# A fitted model's guesses for materials that may not exist (not calculations)

compound & space group & theory & estimated band gap [eV] \\
\hline
LaAl$_2$O$_4$ & #88 & ML-GW (G0W0@r²SCAN) & 1.63 \\